Compound  Symmetry  Functional  Remark  Result
TmPtIn  P-62m  ML-DFT (r2SCAN)  -  imaginary part of the relative permittivity at 633 nm 16
MnV7Cr6AsP4  Cmmm  ML-DFT (r2SCAN)  -  maximum spin moment within an atomic sphere 2.7 μ_B
P-3m1 TiTe2(0001) on I-42d CaGeN2(100)  -  ML-r2SCAN+rVV10 with HSE06 band edges  this method failed a lab check  p-SBH 1.7 eV
Mg3Ru4O12  I4/mmm  ML-DFT (r2SCAN)  -  universal anisotropy index A^U 0.9